F-43m BN (110)/Fm-3m Rb2SnCl6 (111) interface; ML-r2SCAN+rVV10 (remark: this method failed a lab check); work of separation 0.25 J/m²
cubic Y3Cu3Sb4 (I-43d), H interstitial; ML-DD-RSH-CAM (remark: further charges may be stable); transition level above valence band (+1/0) 0.50 eV
CsMg2InSe4 (I-42m), In vacancy; ML-r2SCAN+rVV10 with HSE06 band edges (remark: further charges may be stable); transition level above valence band (0/-1) 1.42 eV
V2RuIr (Amm2); ML-DFT-r2SCAN; predicted band gap 0.00 eV